formula	symmetry	system	functional	remark	result
P6/mmm YGa2 (0001)/P4/mmm TiAl (101) interface	-	-	ML-r2SCAN+rVV10	this method failed a lab check	work of separation 2.92 J/m²
SrLi25Ti3BO21	C2	-	ML-GW (G0W0 from r2SCAN)	-	estimated band gap 6.77 eV
Na6S5O11	Cmmm, no. 65	(010) facet	ML-r2SCAN+rVV10	-	surface energy 0.34 J/m2
Co in hcp Co at 700 K	-	-	ML-r2SCAN	-	free energy of segregation to grain boundaries -0.10 eV